{"formula": "titanium iron ruthenium silicide (TiFeRuSi)", "sg": "F-43m", "case": "B replacing Si (B_Si)", "xc": "ML-r2SCAN with HSE06 band edges", "remark": "further charges may be stable", "E(0/-1) - E_VBM [eV]": 0.00}
{"formula": "lanthanum gallium nitride (La2GaN3)", "sg": "C2/c", "case": "Mg replacing Ga (Mg_Ga)", "xc": "ML-HSE06", "remark": "further charges may be stable", "E(0/-1) - E_VBM [eV]": 0.19}
{"formula": "W2OS3", "sg": "P3m1", "case": "O on W's site", "xc": "ML-DD-RSH-CAM", "remark": "further charges may be stable", "E(0/-1) - E_VBM [eV]": 0.97}
{"formula": "CaAg2SiS4", "sg": "I222", "case": "vacant Ag site (Va_Ag)", "xc": "ML-DD-RSH-CAM", "remark": "further charges may be stable", "E(0/-1) - E_VBM [eV]": 0.03}
{"formula": "SbPO4", "sg": "P4/nmm", "case": "vacant P site (Va_P)", "xc": "ML-r2SCAN with HSE06 band edges", "remark": "further charges may be stable", "E(0/-1) - E_VBM [eV]": 1.54}
{"formula": "AgLiCdSiS4", "sg": "I-4", "case": "vacant Li site (Va_Li)", "xc": "ML-r2SCAN with HSE06 band edges", "remark": "further charges may be stable", "E(0/-1) - E_VBM [eV]": 0.47}
{"formula": "ordered Mg0.5Zn0.5S", "sg": "P-4m2", "case": "S-on-Zn antisite defect (S_Zn)", "xc": "ML-r2SCAN with HSE06 band edges", "remark": "further charges may be stable", "E(0/-1) - E_VBM [eV]": 2.13}
{"formula": "Rb2Se2", "sg": "P-62m", "case": "Br on Se's site", "xc": "ML-HSE06", "remark": "further charges may be stable", "E(0/-1) - E_VBM [eV]": 0.84}
{"formula": "barium oxide (BaO)", "sg": "Fm-3m", "case": "Na replacing Ba (Na_Ba)", "xc": "ML-HSE06", "remark": "further charges may be stable", "E(0/-1) - E_VBM [eV]": 0.18}
{"formula": "LiBeBO3", "sg": "P-1", "case": "B on Li's site", "xc": "ML-DD-RSH-CAM", "remark": "further charges may be stable", "E(0/-1) - E_VBM [eV]": 8.38}
{"formula": "Li2PdO2", "sg": "Immm", "case": "interstitial H", "xc": "ML-HSE06", "remark": "further charges may be stable", "E(0/-1) - E_VBM [eV]": 2.55}
{"formula": "BF3", "sg": "R-3c", "case": "Be replacing B (Be_B)", "xc": "ML-HSE06", "remark": "further charges may be stable", "E(0/-1) - E_VBM [eV]": 2.46}
{"formula": "W5S6O4", "sg": "Pmc2_1", "case": "vacant S site (Va_S)", "xc": "ML-DD-RSH-CAM", "remark": "further charges may be stable", "E(0/-1) - E_VBM [eV]": 1.53}
{"formula": "TlSc(BO3)2", "sg": "R-3", "case": "Tl-on-Sc antisite defect (Tl_Sc)", "xc": "ML-DD-RSH-CAM", "remark": "further charges may be stable", "E(0/-1) - E_VBM [eV]": 4.60}
{"formula": "strontium manganese tin oxide (SrMn4Sn3O10)", "sg": "P2_1/c", "case": "In replacing Sn (In_Sn)", "xc": "ML-HSE06", "remark": "further charges may be stable", "E(0/-1) - E_VBM [eV]": 0.94}
{"formula": "P2S3", "sg": "P-1", "case": "Sn on P's site", "xc": "ML-HSE06", "remark": "further charges may be stable", "E(0/-1) - E_VBM [eV]": 1.13}